a-Lu0.64B0.16Na0.15Ge0.05O1.375 | ML-r2SCAN+rVV10 (remark: a learned potential made the glass) | E-modulus 95 GPa